These calculated values have been blurred a little, so none is exact.

Our approximate hybrid DFT (HSE06) estimate of the transition level ε(2-/4-) measured from the VBM for hafnium-site silicon adjacent to a native oxygen interstitial in ordered Hf0.5Zr0.5O2 (Pc, an ordered alloy) (remark: some electrons of Si_Hf–O_i(-4) may be the host's own; Si_Hf–O_i(-4) may not be converged) is 5.04 eV.
Applied to interstitial N next to interstitial N in monoclinic HfO2 (P21/c) (remark: N_i–N_i(+6) may not be converged), approximate PBE0 gives the transition level ε(6+/4+) measured from the VBM as 0.87 eV.
[approximate hybrid DFT (HSE06)] The transition level ε(0/2-) measured from the VBM for zirconium-site calcium adjacent to zirconium-site titanium in m-ZrO2 (remark: the host may rearrange around Ca_Zr–Ti_Zr(0)) is about 1.62 eV.
The transition level ε(0/-) measured from the VBM for zirconium-site scandium adjacent to a vacant oxygen site in monoclinic ZrO2, according to approximate DFT (r2SCAN), is about 3.98 eV.
With approximate PBE0, the transition level ε(-/3-) measured from the VBM for aluminum-site gallium adjacent to aluminum-site titanium in alpha-Al2O3 is 8.47 eV.
If you need the transition level ε(-/2-) measured from the VBM for Lu on Hf's site next to W on Hf's site in monoclinic HfO2 (P21/c), approximate hybrid DFT (HSE06) gives 5.7 eV.
Result for oxygen-site carbon adjacent to gallium-site calcium in β-Ga2O3 (C2/m) (remark: the host may rearrange around C_O–Ca_Ga(+1)), approximate DFT (r2SCAN) level, transition level ε(+/0) measured from the VBM: about 1.9 eV.
In approximate DFT (r2SCAN), the transition level ε(0/-) measured from the VBM associated with silicon-site germanium adjacent to a vacant silicon site in 4H-SiC (remark: Ge_Si–v_Si(0) can rearrange into a lower defect; Ge_Si–v_Si can rearrange into a lower defect) is about 1.13 eV.
Evaluating the transition level ε(2+/+) measured from the VBM for oxygen-site carbon adjacent to oxygen-site fluorine in sapphire (Al2O3) with approximate hybrid DFT (HSE06) gives 2.2 eV.
When aluminum-site lithium adjacent to a vacant nitrogen site in wurtzite AlN (P63mc) is treated with approximate PBE0, the transition level ε(0/-) measured from the VBM is about 2.38 eV.
At the approximate hybrid DFT (HSE06) level, the transition level ε(+/-) measured from the VBM for oxygen-site sulfur adjacent to hydrogen in an interstitial position in quartz (SiO2) (P3221) is about 4.8 eV.
For gallium-site beryllium adjacent to gallium-site zinc in monoclinic Ga2O3 (remark: the host may rearrange around Be_Ga–Zn_Ga(+1)), the approximate hybrid DFT (HSE06) transition level ε(+/0) measured from the VBM is about 1.1 eV.
With approximate DFT (r2SCAN), the transition level ε(7+/5+) measured from the VBM for oxygen-site carbon adjacent to oxygen-site fluorine in polar orthorhombic HfO2 (Pca21) (remark: the host may rearrange around C_O–F_O(+7); C_O–F_O(+7) may not be converged; the host may rearrange around C_O–F_O(+5); C_O–F_O(+5) may not be converged) is 0.94 eV.
The predicted transition level ε(0/-) measured from the VBM for silicon-site boron adjacent to a vacant carbon site in 4H-SiC (P63mc), using approximate DFT (r2SCAN), is about 2.0 eV.
When hafnium-site aluminum adjacent to hafnium-site silicon in ordered Hf0.5Zr0.5O2 (Pc, an ordered alloy) (remark: some electrons of Al_Hf–Si_Hf(-3) may be the host's own) is treated with approximate hybrid DFT (HSE06), the transition level ε(-/3-) measured from the VBM is about 4.97 eV.
The approximate DFT (r2SCAN) functional places the transition level ε(2+/+) measured from the VBM for zirconium-site tungsten in m-ZrO2 at 3.06 eV.
